These calculated values have been blurred a little, so none is exact

approximate HSE06 run on α-Al2O3, Ca_Al-Ge_Al complex finished: neutral complex dissociation energy = 5.21 eV
approximate HSE06 run on Hf0.5Zr0.5O2 in hafnia's polar orthorhombic form, with Hf and Zr in alternate (001) planes, Si at a Hf site beside a La atom occupying a Zr site finished: transition level above valence band (0/-1) = 1.02 eV
approximate HSE06 run on zinc-blende SiGe (space group F-43m), germanium vacancy beside a V_Ge vacancy, an ordered alloy (remark: v_Ge–v_Ge(-1) can rearrange into a lower defect; v_Ge–v_Ge(-2) can rearrange into a lower defect; a lower state of v_Ge–v_Ge(-2) may be missing) finished: thermodynamic -1/-2 level above the valence band = -0.02 eV
approximate HSE06 run on monoclinic ZrO2 (space group P21/c), Cl on O's site next to interstitial H finished: binding energy with pair and constituents neutral = 1.71 eV
approximate HSE06 run on periclase (MgO), F_O substitution paired with a vacant Mg site finished: binding energy with pair and constituents neutral = 6.8 eV
approximate HSE06 run on diamond cubic Si (space group Fd-3m), N_Si-C_i complex finished: depth of the 0/-1 level below the CBM = 0.19 eV
approximate HSE06 run on LiTaO3 (space group R3c), migration of interstitial Mn, rhombohedral, charge +2, unpaired electrons: 5 finished: rate-limiting migration barrier (in all three dimensions) = 2.86 eV
approximate r2SCAN run on 3C-SiC, He on interstitial sites in charge state 0 finished: migration barrier (in all three dimensions) = 2.06 eV
approximate HSE06 run on hexagonal La2O3 (space group P-3m1), Hf_La-V_O complex finished: energy gain upon Hf_La(+1) + v_O(+2) → Hf_La–v_O(+3) = 0.44 eV
approximate HSE06 run on hexagonal BN, Al on the B site next to Be on the B site finished: +1/0 level relative to the VBM = -0.14 eV
approximate HSE06 run on YF3 (space group Pnma), migration of interstitial Ge, orthorhombic, charge 0 finished: rate-limiting migration barrier (along [0 1 0]) = 0.43 eV
approximate HSE06 run on α-quartz SiO2, S-on-O substitution next to Mg substituting for Si finished: transition level for +2/0 relative to the VBM = 2.93 eV